Surrogate-model predictions

Compound	Symmetry	Case	Method	Remark	Result
3C-carborundum	F-43m	Pd_Si–Bi_C center	ML-HSE06	shallow levels aren't counted	(+2/+1) CTL above the VBM 0.02 eV
monoclinic ZrO2	P21/c	Sb on Zr's site next to interstitial F	ML-predicted HSE06	shallow levels aren't counted	(+2/+1) CTL above the VBM 0.33 eV
Al2O3 (aluminium oxide)	C2/m	As interstitial migration, θ-phase, singly positive	estimated r2SCAN	-	migration barrier 0.5 eV
monoclinic hafnium dioxide	-	Cu_i–F_O center	estimated HSE06	-	pairing energy (positive means attraction) for (F_O–Cu_i) (q = +3) formed from F_O (q = +1) + Cu_i (q = +2) -0.42 eV
diamond cubic elemental silicon	-	Ni_i–Va_Si center	ML-predicted HSE06	-	pairing energy (positive means attraction) for (Va_Si–Ni_i) (q = +1) formed from Va_Si (q = +1) + Ni_i (q = 0) 1.3 eV
wurtzite gallium(III) nitride	-	Re_Ga–C_N center	estimated HSE06	-	pairing energy (positive means attraction) for neutral defects 2.78 eV